ScPtSb (space group F-43m) by ML-r2SCAN, quasi-harmonic to first order => r2SCAN-calculated average linear thermal expansivity at T = 300 K 9.0 ppm/K
Pd2AgBi (space group Pmma), (001) surface by ML-r2SCAN+rVV10 => E_vac − E_F 4.34 eV
Rb3Na2CuF9 (space group P-3m1) by ML-HSE06 => predicted band gap E_g 0.00 eV
Ta4Mn4V3Ni (space group P1) by ML-PBEsol => bulk modulus 252 GPa
SrSn0.5Ge0.5O3/La0.5Bi0.5Al0.25Sc0.75O3 on SrTiO3(001) by an ML model of a dielectric-dependent hybrid + SOC (remark: this method failed a lab check) => conduction band lineup (La0.5Bi0.5Al0.25Sc0.75O3 measured from SrSn0.5Ge0.5O3) 1.44 eV
Na2ZnGeSe3S (space group Cm) by ML-r2SCAN+rVV10 => electron band mass 0.35 mₑ
(111) K2PH surface (space group Cmcm) by ML-r2SCAN => ionization potential 2.42 eV
K2ScSn4O10F (space group I4/m) by ML-r2SCAN (remark: without LO-TO splitting) => highest Γ-point phonon frequency 737 1/cm